Estimates, from a fitted model

Columns: ML-estimated Debye temperature [K]; ML-estimated formation enthalpy [eV per atom]; ML-estimated melting point [K]; ML-estimated bulk modulus [gigapascals]
Pd$_{0.54}$Rh$_{0.46}$, 380 0.03 1839 223
La$_{0.89}$Pd$_{0.08}$Ru$_{3.92}$Pt$_{12.02}$, 270 -0.16 1799 243
Bi$_2$Sr$_2$YSe$_2$S$_4$, 230 -1.50 1391 48.8
SnPd$_2$Nd (Fm$\bar{3}$m), 190 -0.90 1539 102
FeNdS, 300 -1.29 1766 91
Hf$_{0.86}$Ta$_{0.14}$, 200 -0.02 2157 107
Sn$_2$InTa$_5$, 250 -0.14 1988 165
Lu$_{0.8}$Sc$_{0.2}$Ni$_{0.68}$Ga$_{3.13}$, 310 -0.56 1228 100
PtSCl, 190 -0.51 913 37.4
cobalt digermanide, 400 -0.14 1150 143
BPPt$_3$, 210 -0.36 1278 210
SbMo$_2$, 330 -0.03 1758 169
Sn$_8$Cu$_5$, 240 -0.06 700 73
SnBa$_4$S$_3$O$_{15}$, 320 -2.49 1421 56
Co0.01Cu0.99 (Fm-3m), 350 0.01 1307 141
Ir$_{0.2}$Ru$_{0.8}$, 500 -0.01 2452 321